Hf3Si (space group #225), neutral point defect Va(Si), Si-rich by ML-r2SCAN -> formation energy 2.6 eV
Mg4Te2As2Pd3Rh6 (space group R-3m) by ML-r2SCAN -> E_form -0.5 eV atom⁻¹
Cu alloyed with Mg (T = 650 K) by ML-r2SCAN -> ΔG_seg at grain boundaries -0.5 eV
Bi (space group R-3m), dilute Sn solute by ML-r²SCAN+rVV10 -> solution energy relative to the elemental solute 0.2 eV
Cr3AlC4 (space group #221) by ML-r2SCAN -> average linear thermal expansivity at T = 300 K 8 ×10⁻⁶ K⁻¹
Rb2Tl2SnS4 (space group #218) by ML-r²SCAN+rVV10 -> incompressibility 22 GPa
Sc6Ni2Si (space group P-62m) by ML-r2SCAN -> unscreened plasma frequency 2.2 eV
β-(Al0.75In0.25)2O3/β-Al2O3 heterostructure, (010) orientation, at the in-plane lattice constant of β-Al0.5In0.25Ga1.25O3 by an ML model of a dielectric-dependent hybrid + SOC (remark: this method failed a lab check) -> valence band discontinuity ΔEv (positive if higher in β-Al1.5In0.5O3) -0.1 eV
Li3HfSnN3 (space group P3m1) by ML-r²SCAN+rVV10 -> conduction-band effective mass 0.6 m₀
Hf2Pd (001) surface (space group #139) by ML-r2SCAN -> vacuum work function 4.3 eV
AuBi2As (space group P4mm), (001) surface by an ML model of the study of adsorption in HSE06+D4 (starting from r²SCAN's structures) -> hydrogen adsorption energy E_ads at the HSE06-D4 level 0.4 eV
Hf5Ir2 (100) surface (space group #15) by ML-LDA -> vacuum work function 3.7 eV
AlGaN (6.25% Al)/InGaN (6.25% In) heterostructure, (0001) orientation, at the in-plane lattice constant of AlN by ML-HSE06 + SOC (remark: this method failed a lab check) -> conduction band discontinuity ΔEc (positive if higher in In0.0625Ga0.9375N) -0.3 eV
Ba2EuReO6 (space group #225) by ML-HSE06 -> predicted E_gap 0.1 eV
CaMgAu (11-21) surface (space group #189) by ML-r2SCAN -> adsorption energy E_ads of H at the r2SCAN level -0.6 eV
CaTiO3 (calcium titanium oxide) (space group #161), neutral point defect Va(O), O-rich by ML-r2SCAN -> formation energy 6.0 eV